Machine-learning estimates, not calculations

crystal & space group & case & method & result \\
\hline
monoclinic HfO2 & P2_1/c & Ca-Se pair (Ca_{Hf}–Se_{O}) & ML-estimated hybrid DFT (HSE06) & binding energy of the complex (positive = bound) for neutral pair from neutral constituents 2.94 eV \\
beta-Ga2O3 & C2/m & W on Ga's site next to a vacancy of Ga & ML-predicted hybrid DFT (HSE06) & binding energy of the complex (positive = bound) for neutral pair from neutral constituents 5.87 eV \\
zinc-blende GaAs & F-43m & S on As's site next to interstitial Na & estimated hybrid DFT (HSE06) & binding energy of the complex (positive = bound) for neutral pair from neutral constituents 0.04 eV \\
MgO & - & Ca-Cr pair (Ca_{Mg}–Cr_{i}) & ML-hybrid DFT (HSE06) & binding energy of the complex (positive = bound) for Fermi energy at the valence band edge -0.02 eV \\
tetragonal SrTiO3 & I4/mcm & W on Ti's site next to interstitial K & surrogate hybrid DFT (HSE06) & binding energy of the complex (positive = bound) for (W_{Ti}–K_{i})^2+ formed from W_{Ti}^+ + K_{i}^+ -0.1 eV \\
CdTe & - & Ag-Na pair (Ag_{Cd}–Na_{Cd}) & ML-predicted hybrid DFT (HSE06) & binding energy of the complex (positive = bound) for neutral pair from neutral constituents 0.17 eV \\
sinoite (Si2N2O) & - & Mg-Be pair (Mg_{Si}–Be_{i}) & surrogate hybrid DFT (HSE06) & binding energy of the complex (positive = bound) for neutral pair from neutral constituents 8.07 eV \\
cuprite Cu2O & - & Te-F pair (Te_{O}–F_{i}) & ML-estimated hybrid DFT (HSE06) & binding energy of the complex (positive = bound) for (Te_{O}–F_{i})^- formed from Te_{O}^0 + F_{i}^- 0.41 eV \\
wurtzite ZnO & - & B on Zn's site next to interstitial C & surrogate hybrid DFT (HSE06) & binding energy of the complex (positive = bound) for Fermi energy at the valence band edge 0.37 eV \\
Si & - & O-S pair (O_{Si}–S_{Si}) & ML-predicted hybrid DFT (HSE06) & binding energy of the complex (positive = bound) for (O_{Si}–S_{Si})^0 formed from O_{Si}^0 + S_{Si}^0 2.82 eV \\
β-Si3N4 & P6_3/m & Ge-Na pair (Ge_{Si}–Na_{Si}) & ML-hybrid DFT (HSE06) & binding energy of the complex (positive = bound) for (Ge_{Si}–Na_{Si})^2- formed from Ge_{Si}^0 + Na_{Si}^2- 0.07 eV \\
HfZrO4 & Pc & Ag on Hf's site next to B on Hf's site, an ordered alloy & surrogate hybrid DFT (HSE06) & binding energy of the complex (positive = bound) for Fermi energy at the conduction band edge -0.45 eV \\
Ge & - & Bi–vacancy pair (E center) (Bi_{Ge}–v_{Ge}) & ML-predicted hybrid DFT (HSE06) & binding energy of the complex (positive = bound) for (Bi_{Ge}–v_{Ge})^2- formed from Bi_{Ge}^+ + v_{Ge}^3- 1.64 eV \\
alpha-Al2O3 & - & Te-vacancy pair (Te_{O}–v_{Al}) & ML-hybrid DFT (HSE06) & binding energy of the complex (positive = bound) for neutral pair from neutral constituents 6.21 eV \\
tetragonal rutile SnO2 & - & Cu-Li pair (Cu_{Sn}–Li_{Sn}) & ML-estimated hybrid DFT (HSE06) & binding energy of the complex (positive = bound) for Fermi energy at the valence band edge 1.1 eV \\
zinc-blende ZnS & F-43m & Li-Si pair (Li_{Zn}–Si_{Zn}) & estimated hybrid DFT (HSE06) & binding energy of the complex (positive = bound) for (Li_{Zn}–Si_{Zn})^- formed from Li_{Zn}^- + Si_{Zn}^0 0.2 eV \\
AlN & - & Mn-Zr pair (Mn_{Al}–Zr_{Al}) & ML-predicted hybrid DFT (HSE06) & binding energy of the complex (positive = bound) for neutral pair from neutral constituents 3.06 eV \\
cubic BN & - & Al-Cr pair (Al_{B}–Cr_{i}) & surrogate hybrid DFT (HSE06) & binding energy of the complex (positive = bound) for Fermi energy at the conduction band edge 0.77 eV \\
4H-SiC & - & Be-Fe pair (Be_{i}–Fe_{i}) & surrogate hybrid DFT (HSE06) & binding energy of the complex (positive = bound) for (Be_{i}–Fe_{i})^+ formed from Be_{i}^0 + Fe_{i}^+ 0.9 eV \\
wurtzite BeO & P6_3mc & F-Nb pair (F_{O}–Nb_{Be}) & ML-predicted hybrid DFT (HSE06) & binding energy of the complex (positive = bound) for (F_{O}–Nb_{Be})^2- formed from F_{O}^- + Nb_{Be}^- 2.99 eV \\
bixbyite In2O3 & Ia-3 & Ca-Na pair (Ca_{In}–Na_{i}) & estimated hybrid DFT (HSE06) & binding energy of the complex (positive = bound) for (Ca_{In}–Na_{i})^0 formed from Ca_{In}^- + Na_{i}^+ 0.56 eV \\
cubic BAs & F-43m & F-Li pair (F_{As}–Li_{i}) & ML-hybrid DFT (HSE06) & binding energy of the complex (positive = bound) for (F_{As}–Li_{i})^0 formed from F_{As}^- + Li_{i}^+ 1.5 eV \\
GaN & - & Cd-Mo pair (Cd_{Ga}–Mo_{Ga}) & ML-hybrid DFT (HSE06) & binding energy of the complex (positive = bound) for (Cd_{Ga}–Mo_{Ga})^- formed from Cd_{Ga}^- + Mo_{Ga}^0 0.16 eV \\
rutile GeO2 & P42/mnm & Si on Ge's site next to interstitial C & ML-hybrid DFT (HSE06) & binding energy of the complex (positive = bound) for neutral pair from neutral constituents 0.45 eV \\
ZnGaInO4 & P2/m & B-In pair (B_{In}–In_{O}), an ordered alloy & ML-predicted hybrid DFT (HSE06) & binding energy of the complex (positive = bound) for Fermi energy at the conduction band edge 1.74 eV \\
cubic CaF2 & - & C-W pair (C_{Ca}–W_{Ca}) & ML-predicted hybrid DFT (HSE06) & binding energy of the complex (positive = bound) for (C_{Ca}–W_{Ca})^4- formed from C_{Ca}^3- + W_{Ca}^- 2.49 eV \\
ceria (CeO2) & - & Si-Ti pair (Si_{Ce}–Ti_{Ce}) & estimated hybrid DFT (HSE06) & binding energy of the complex (positive = bound) for Fermi energy at mid-gap 0.45 eV \\
rutile TiO2 & P42/mnm & K on Ti's site next to P on O's site & ML-hybrid DFT (HSE06) & binding energy of the complex (positive = bound) for (K_{Ti}–P_{O})^4+ formed from K_{Ti}^3- + P_{O}^7+ 2.17 eV \\
hexagonal La2O3 & P-3m1 & W-vacancy pair (W_{La}–v_{La}) & ML-hybrid DFT (HSE06) & binding energy of the complex (positive = bound) for Fermi energy at mid-gap 1.66 eV \\
2H-WSe2 & - & Cl-Ti pair (Cl_{Se}–Ti_{W}) & estimated hybrid DFT (HSE06) & binding energy of the complex (positive = bound) for (Cl_{Se}–Ti_{W})^0 formed from Cl_{Se}^+ + Ti_{W}^- 1 eV \\
C & Fd-3m & Bi on C's site next to interstitial H & estimated hybrid DFT (HSE06) & binding energy of the complex (positive = bound) for (Bi_{C}–H_{i})^- formed from Bi_{C}^- + H_{i}^0 0.9 eV \\
zinc-blende SiGe & F-43m & Mg-Sn pair (Mg_{Si}–Sn_{Ge}), an ordered alloy & ML-estimated hybrid DFT (HSE06) & binding energy of the complex (positive = bound) for neutral pair from neutral constituents 0.32 eV \\